Formula & Space group & Theory & n at 589 nm \\
\hline
C$_{17}$H$_{15}$ClO$_4$ & P1 & ML-r2SCAN+rVV10 shifted to the HSE06 gap & 1.81 \\
FrAs$_2$ & C2/m & ML-r2SCAN+rVV10 shifted to the HSE06 gap & 3.24 \\
TcNiYO$_6$ & P312 & ML-r2SCAN+U shifted to the HSE06 gap & 3.16 \\
C$_{14}$H$_{18}$Cl$_6$Se$_2$O$_2$ & P$\bar{1}$ & ML-r2SCAN+rVV10 shifted to the HSE06 gap & 1.87 \\
ClSc$_2$O$_6$ & C2/m & ML-r2SCAN+U & 2.19 \\
InCdNaBr$_6$ & P312 & ML-r2SCAN+rVV10 shifted to the HSE06 gap & 1.98 \\
CeCs$_2$I$_2$Cl$_4$ & I4/mmm & ML-r2SCAN+rVV10 shifted to the HSE06 gap & 2.07 \\
Mg$_2$Rb$_2$K$_2$ICl$_7$ & Cc & ML-r2SCAN+rVV10 shifted to the HSE06 gap & 1.65 \\
Sn2Mn3Ti(PO4)6 & P1 & ML-r2SCAN+U shifted to the HSE06 gap & 1.84 \\
Ga$_8$Sr$_3$BaO$_{16}$ & P$\bar{6}$2c & ML-r2SCAN shifted to the HSE06 gap & 1.81 \\
UK$_2$SO$_6$ & Fmm2 & ML-r2SCAN+U shifted to the HSE06 gap & 1.78 \\
PdAgNa$_2$F$_6$ & P1 & ML-r2SCAN shifted to the HSE06 gap & 2.43 \\
WPbO$_3$ & P2/c & ML-r2SCAN shifted to the HSE06 gap & 2.64 \\
InAu$_2$MnO$_6$ & C2/m & ML-r2SCAN+U shifted to the HSE06 gap & 2.70 \\
BeSiN$_2$ (beryllium silicon nitride) & Pbca & ML-r2SCAN shifted to the HSE06 gap & 2.03 \\
monoclinic Lu$_2$MnBeO$_5$ & Cm & ML-r2SCAN+U shifted to the HSE06 gap & 1.99 \\